Estimates for ideal, clean interfaces

When a Pm-3m YPt3(100)/I-42m V3S(110) junction is calculated with ML-r2SCAN+rVV10, the work of separation is 3.81 J/m².
We ran ML-r2SCAN+rVV10 on Pm-3m LiTl(110) on R-3c Al2O3(01-12) (remark: this method failed a lab check: work of separation) and found that its work of separation is 1.25 J/m².
We ran ML-r2SCAN+rVV10 on C2/m Pt3Si(10-1) on R-3 CaSnO3(10-14) (remark: this method failed a lab check: work of separation) and found that its work of separation is 1.79 J/m².
We ran ML-r2SCAN+rVV10 on Ag(111) on TaN-terminated TaN(11−21) (ε-TaN structure) (remark: this method has passed no lab check, and failed one on pairs that react) and found that its work of separation is 2.01 J/m².
We ran ML-r2SCAN+rVV10 on a R-3m CaGa2As2(11-20)/F-43m LiZnP(110) junction and found that its work of separation is 0.87 J/m².
We ran ML-r2SCAN+rVV10 on a Fm-3m ScS(100)/I41/a SrWO4(112) junction (remark: this method failed a lab check: work of separation) and found that its work of separation is 0.82 J/m².
When a Cmcm NbB(001)/P-3m1 SnS2(0001) junction is calculated with ML-r2SCAN+rVV10 (remark: this method failed a lab check: work of separation), the work of separation is 2.44 J/m².
When a P63/mmc Hf(0001)/P-3m1 Hf2N2S(0001) junction is calculated with ML-r2SCAN+rVV10 (remark: this method failed a lab check: work of separation), the work of separation is 3.21 J/m².
When a P63/mmc Ti2InN(0001)/R-3m CdCN2(01-12) junction is calculated with ML-r2SCAN+rVV10 (remark: this method failed a lab check: work of separation), the work of separation is 3.43 J/m².
When Fm-3m Rb2Se(111) on P-3m1 SnSe2(0001) is calculated with ML-r2SCAN+rVV10, the work of separation is 0.24 J/m².
When an Im-3m Li(100)/R-3m Ba3V2O8(0001) junction is calculated with ML-r2SCAN+rVV10 (remark: this method failed a lab check: work of separation), the work of separation is 0.9 J/m².
We ran ML-r2SCAN+rVV10 on Cmcm SrSn(001) on P-3m1 MgAl2C2(10-11) (remark: this method failed a lab check: work of separation) and found that its work of separation is 0.96 J/m².